Output of a DFT surrogate for possibly hypothetical materials (not first-principles results)

When O as a dilute alloying solute in body-centered cubic tantalum is calculated with ML-DFT-r2SCAN, the heat of solution from its element is -2.4 eV.